| Crystal | Symmetry | Functional | Reflectance at 650 nm [%] |
|---|---|---|---|
| TiPd3Zn2 | P4/mmm | ML-r²SCAN | 60.6 |
| HfAlRh | P4mm | ML-r²SCAN | 51.7 |